Estimated by a model fitted to DFT

compound	space group	system	method	result
2H-MoS2	P63/mmc	complex of Na occupying one Mo site and the Mo monovacancy at nearest-neighbour separation	surrogate HSE06	pair binding energy for a Fermi level at the conduction band's bottom 0.2 eV
Hf0.5Zr0.5O2 in hafnia's polar orthorhombic form, with Hf and Zr in alternate (001) planes	-	complex of Al replacing a Zr atom and W replacing a Hf atom	ML-predicted HSE06	binding energy (attraction positive) for Al_Zr(-1) + W_Hf(+1) → Al_Zr–W_Hf(0) 0.39 eV
monoclinic HfO2	-	nearest-neighbour pair of K on the Hf sublattice and Si on the Hf sublattice	ML-estimated HSE06	binding energy (positive if they attract) (between neutral defects) 2 eV
silicon (Si)	-	interstitial vanadium complexed with platinum on a lattice site	ML-estimated HSE06	complex binding energy (positive if bound) for neutral pair from neutral constituents 1.6 eV
zinc-blende InP	-	C at a site normally held by P and one Cl atom in an interstitial position on neighbouring sites	ML-predicted HSE06	binding energy of the 0 complex 1.05 eV
4H-SiC	P63mc	Re on C's site next to Si on C's site	surrogate HSE06	binding energy (positive if they attract) (Fermi level at mid-gap) 0.31 eV
hexagonal La2O3	-	F_O-Na_La complex	estimated HSE06	complex binding energy, F_O(+1) + Na_La(0) → F_O–Na_La(+1) 0.37 eV
bixbyite Sc2O3	-	nearest-neighbor pair of a H_i interstitial and As in place of one O atom	ML-estimated HSE06	energy gain upon As_O(+5) + H_i(+1) → As_O–H_i(+6) -0.91 eV
sapphire (Al2O3)	-	nearest-neighbor pair of a H_i interstitial and substitutional P on the Al sublattice	ML-HSE06	binding energy of the -5 complex 0.38 eV
crystalline InGaZnO4, with Ga and Zn ordered in rows	-	Mg_Zn-Sr_Zn complex	ML-estimated HSE06	binding energy when E_F lies at the conduction band's bottom 0.04 eV
bixbyite In2O3	Ia-3	Mo_In-Na_i complex	surrogate HSE06	complex binding energy with E_F at mid-gap -0.97 eV
α-quartz SiO2	P3221	Ca replacing a Si atom paired with a H atom at an interstitial site	ML-estimated HSE06	complex binding energy with E_F at the valence band's top 0.89 eV